{"compound": "amorphous P2O5/La2O3-doped SiO2 (11.4 mol% P2O5 and 9 mol% La2O3)", "method": "ML-DFT-r2SCAN", "remark": "a learned potential made the glass", "zero-frequency dielectric constant": 6.07}